Estimated by a model fitted to DFT

At the estimated HSE06 level, a K atom at an interstitial site beside Ca replacing a Ga atom in wurtzite GaN shows a complex binding energy, Ca_Ga(-1) + K_i(+1) → Ca_Ga–K_i(0) of 0.64 eV.
According to ML-HSE06, an Y atom occupying a Si site beside an O atom occupying a N site in β-Si3N4 (remark: shallow levels aren't counted) has a position of the +1/0 level above the VBM of 0.18 eV.
At the surrogate HSE06 level, the Ca_Hf-Cu_Hf complex in monoclinic HfO2 (remark: shallow levels aren't counted) shows a transition level for -2/-3 relative to the VBM of 1.76 eV.
At the ML-HSE06 level, the first-neighbour pair formed by B occupying one Be site and an extra Fe atom between lattice sites in wurtzite BeO shows a binding energy (positive if they attract) (B_Be(-1) + Fe_i(0) → B_Be–Fe_i(-1)) of 1.9 eV.
At the surrogate r2SCAN level, diffusing S interstitials in the +2 charge state in YOF in R-3m (rhombohedral) shows a migration barrier of 1.46 eV.
At the ML-r2SCAN level, interstitially diffusing Ca, q = +2 in BN (zinc-blende) shows a hopping barrier for long-range diffusion of 1.77 eV.
At the estimated HSE level, interstitial Be next to interstitial vanadium (V, which isn't a vacancy) in monoclinic ZrO2 in P21/c (remark: shallow levels aren't counted) shows a (5+/4+) level relative to the valence band maximum of 2.06 eV.
According to ML-estimated r2SCAN, Hf migration by the vacancy mechanism in GaSb in F-43m (zinc-blende, on Ga's site, paired with a vacancy of Ga, charge +2) has a migration barrier of 1.82 eV.
According to surrogate HSE06, the nearest-neighbour pair of a single N vacancy and an interstitial Cr atom in wurtzite AlN has a binding energy, neutral complex from neutral partners of 2.71 eV.
At the surrogate HSE06 level, the nearest-neighbour configuration of Re occupying one Ti site and Nb substituting for Ti in anatase TiO2 in I41/amd (remark: shallow levels aren't counted) shows a +4/+3 ionization level above the VBM of 2.58 eV.
At the surrogate r2SCAN level, interstitial Ga diffusion in Al2O3 in C2/m (θ-phase, charge -1) shows an activation energy for migration of 0.46 eV.
According to ML-predicted HSE06, a nearest-neighbor pair of a sodium atom occupying a silicon site and substitutional beryllium on the silicon sublattice in α-quartz SiO2 in P3221 (remark: shallow levels aren't counted) has a ε(0/-1) referenced to the valence band edge of 2.12 eV.
At the ML-predicted HSE06 level, a complex of aluminum replacing an indium atom and a H_i interstitial in bixbyite In2O3 shows a pair binding energy for a Fermi level at mid-gap of 0.23 eV.
According to estimated HSE06, Ta at a site normally held by Cu in the first coordination shell of Cu at a site normally held by O in cuprite (Cu2O) has a defect-pair binding energy for Cu_O(+1) + Ta_Cu(+1) → Cu_O–Ta_Cu(+2) of 0.86 eV.
According to estimated HSE06, a N_Ge substitution next to a K interstitial in germanium has a binding energy at E_F = mid-gap of 1.01 eV.
At the ML-predicted HSE06 level, Sb_int^+2 in ZnSe (zinc-blende) shows an activation energy for migration of 1.08 eV.
According to surrogate HSE06, substitutional La on the Si site directly beside Au occupying one C site in 4H-SiC (remark: shallow levels aren't counted) has a -1/-2 thermodynamic level (from VBM) of 2.12 eV.
At the ML-predicted HSE06 level, Hf_i(+4) in InGaAs2 in P-4m2 (ordered zinc-blende) shows an activation energy for migration of 1.79 eV.
At the estimated HSE06 level, Hf on Mg's site next to interstitial N in periclase (MgO) shows a binding energy (positive if they attract) (between neutral defects) of 3.96 eV.
According to ML-r2SCAN, N(i)^0 in Si in Fd-3m (diamond-cubic) has an energy barrier for diffusion (excluding formation) of 1 eV.
At the ML-estimated HSE06 level, a complex of substitutional Ag on the Y site and Fe on the Y sublattice at nearest-neighbour separation in cubic Y2O3 in Ia-3 (remark: shallow levels aren't counted) shows a (+2/+1) level measured from the valence band maximum of 0.41 eV.
At the estimated r2SCAN level, C_O bound to a nearest-neighbour O vacancy in the +2 charge state in ZnO (wurtzite) shows a hopping barrier for long-range diffusion of 1.57 eV.
At the ML-predicted HSE06 level, the As_O-V_O complex in β-Ga2O3 in C2/m shows a binding energy (positive if they attract) (between neutral defects) of 0.9 eV.
At the ML-predicted HSE06 level, a complex of fluorine in place of one oxygen atom and an antimony atom occupying a scandium site in cubic Sc2O3 in Ia-3 shows a defect-pair binding energy for F_O(+1) + Sb_Sc(+2) → F_O–Sb_Sc(+3) of -0.58 eV.